Ti2CrAl (P4/mmm) was studied in ML-r2SCAN, where its Debye temperature equals 519 K.

CoCuGe2Ni (Pmma) was studied in ML-r2SCAN, where its Debye temperature equals 442 K.

Within ML-r2SCAN, Ga4O7Zn (C2/c) is found to have a Debye temperature of 407 K.

CaO5Se2 (P21/c) was studied in ML-r2SCAN, where its Debye temperature equals 290 K.

HfSe8W3 (P-6m2) was studied in ML-r²SCAN+rVV10, where its Debye temperature equals 230 K.

Al2Li2Ni9Sc3Zn4 (P42/mmc) was studied in ML-r2SCAN, where its Debye temperature equals 412 K.

NbNi14W (P4/mmm) was studied in ML-r2SCAN, where its Debye temperature equals 459 K.

Ni3Si2Sr (P6/mmm) was studied in ML-r2SCAN, where its Debye temperature equals 434 K.

Hf2AuAl3 (R-3m) was studied in ML-r2SCAN, where its Debye temperature equals 390 K.

La2Pd4ZnGe3 (C2/m) was studied in ML-r2SCAN, where its Debye temperature equals 229 K.

ZrIrRhPd (Pmmm) was studied in ML-r2SCAN, where its Debye temperature equals 400 K.

Pt3TaZn2 (P4/mmm) was studied in ML-r2SCAN, where its Debye temperature equals 309 K.